# Machine-learning estimates for known or invented materials (not calculations)

According to ML-r2SCAN+rVV10 with HSE06 band edges, monolayer BiOCl on ZrTe2 (remark: this method failed a lab check) has an electron injection barrier of 0.32 eV.